These calculated values have been blurred a little, so none is exact

We ran approximate HSE06 on La in place of one Hf atom paired with Y substituting for Hf in polar orthorhombic HfO2 (remark: the host may rearrange around La_Hf–Y_Hf(+1); the host may rearrange around La_Hf(+1)) and found that its binding energy (positive if they attract) (La_Hf(+1) + Y_Hf(0) → La_Hf–Y_Hf(+1)) is 0.53 eV.